Learned estimates of DFT results for materials that may not exist

ML-r2SCAN meta-GGA predicts that amorphous In35Zn35Sn30 oxide (remark: a learned potential made the glass) has a dielectric constant κ (static) of 15.2.
ML-r2SCAN meta-GGA predicts that monoclinic KAcLa₃Fe₃S₁₁ (No. 9) has an estimated band gap Eg of 1.19 eV.
ML-r2SCAN meta-GGA predicts that a dilute Ti solute in Ga (I4/mmm) has a ΔH_sol (elemental solute reference) of -0.96 eV.
ML-r2SCAN+rVV10 gives the K(110)/HfO₂(100) (polar orthorhombic hafnia structure) interface (remark: this method failed a lab check) a work of interfacial separation per unit area of 0.59 J/m2.
ML-r2SCAN meta-GGA gives a crystalline Ir₃Os/a-Al₂O₃ stack (remark: a learned potential made the glass; this method failed a lab check) an effective work function of 5.32 eV.
ML-r2SCAN+rVV10 with HSE06 band edges predicts that Au(111) on Nb2O5(100) (B-type pentoxide structure) has an Ec − EF at the interface of 0.48 eV.
ML-r2SCAN+rVV10 gives Sn₂₂.₁Ge₅.₂Al₄.₈In₂.₄O₆₅.₅ glass (remark: a learned potential made the glass) a ΔE_form of -1.91 eV/atom.
an ML model of a dielectric-dependent hybrid with spin–orbit coupling gives the interface of β-(AlₓGa₁₋ₓ)₂O₃ (x = 0.625) with β-(AlₓGa₁₋ₓ)₂O₃ (x = 0.375) grown on β-AlGaO₃(010) (remark: this method failed a lab check) a VBM of β-Al₁.₂₅Ga₀.₇₅O₃ relative to β-Al₀.₇₅Ga₁.₂₅O₃ of -0.10 eV.
ML-DD-RSH-CAM predicts that nitrogen replacing arsenic in cubic Ca₃AsCl₃ (No. 221) (remark: further charges may be stable) has a (-1/0) thermodynamic transition level above the valence band edge of 3.27 eV.
ML-r2SCAN+rVV10 with HSE06 band edges gives the Y(0001)/PtS₂ monolayer contact (remark: this method failed a lab check) an Ec − EF at the interface of 1.57 eV.
ML-r2SCAN+U gives cubic Cs₂MoCl₆ (No. 215) a heat of formation of -1.73 eV/atom.
ML-r2SCAN+rVV10 gives orthorhombic BaLaAgSe₃ (No. 63) a hole effective mass of 0.98 m_0.